crystal; symmetry; theory; result
NaPtIO6; P312; ML-DFT (r2SCAN); ΔHf -0.8 eV per atom
SrCaTaWN5; C2/m; ML-DFT (r2SCAN); hole mass 1.2 m0